Machine-learning estimates, not calculations

{"formula": "Pb(111)–LaAlO3(11−20) interface", "xc": "estimated r²SCAN+rVV10", "remark": "this method failed a lab check: a work of adhesion's change between two substrates", "work of separation [J/m²]": 0.48}
{"formula": "film of cubic TmAu(111) on trigonal Co2AlSi2(0001)", "xc": "estimated r²SCAN+rVV10", "work of separation [J/m²]": 2.87}
{"formula": "film of cubic K(100) on cubic Cu3Au(100)", "xc": "estimated r²SCAN+rVV10", "work of separation [J/m²]": 1.21}
{"formula": "P63/mmc Mg(10-11) on P4/mmm TiAlN2(001) [rock salt (100)]", "xc": "estimated r²SCAN+rVV10", "work of separation [J/m²]": 1.55}
{"formula": "film of cubic MgPd(100) on hexagonal Ti(10-10)", "xc": "estimated r²SCAN+rVV10", "work of separation [J/m²]": 4.1}
{"formula": "film of cubic Al(111) on cubic K2PtCl6(110)", "xc": "estimated r²SCAN+rVV10", "remark": "this method failed a lab check: work of separation", "work of separation [J/m²]": 0.44}
{"formula": "film of cubic V(111) on trigonal SrMg2As2(0001)", "xc": "estimated r²SCAN+rVV10", "remark": "this method failed a lab check: work of separation", "work of separation [J/m²]": 2.53}
{"formula": "film of cubic PrHg(100) on orthorhombic LaRhO3(001)", "xc": "estimated r²SCAN+rVV10", "remark": "this method failed a lab check: work of separation", "work of separation [J/m²]": 4.03}
{"formula": "film of rhombohedral CaPdF6(01-12) on orthorhombic BiTaO4(100)", "xc": "estimated r²SCAN+rVV10", "work of separation [J/m²]": 0.89}
{"formula": "film of cubic TiN(100) on tetragonal K2HgO2(001)", "xc": "estimated r²SCAN+rVV10", "remark": "this method failed a lab check: work of separation", "work of separation [J/m²]": 0.4}
{"formula": "R-3m NaInSe2(11-20) on Pnma LaScO3(001)", "xc": "estimated r²SCAN+rVV10", "work of separation [J/m²]": 1.4}
{"formula": "film of cubic YRh2(100) on tetragonal Nb3Si(100)", "xc": "estimated r²SCAN+rVV10", "work of separation [J/m²]": 4.01}